Surrogate-model predictions

P63/mmc Nb2AlC(10-10) on I4/mmm ZrH2(112) | ML-predicted r2SCAN+rVV10 | work of separation (WoS) 1.68 J/m²
Ta(110)/cubic perovskite-structured KMgF3(110) interface | ML-predicted r2SCAN+rVV10 (remark: this method failed a lab check: a work of adhesion's change between two substrates) | interfacial cleavage energy 0.79 J/m²
orthorhombic Rb2PtS2(001) on top of cubic RbCl(100) | ML-predicted r2SCAN+rVV10 | work of separation (WoS) 0.31 J/m²
cubic FeCo(110) on top of β-Mo2N(001) | ML-predicted r2SCAN+rVV10 | work of separation (WoS) 3.57 J/m²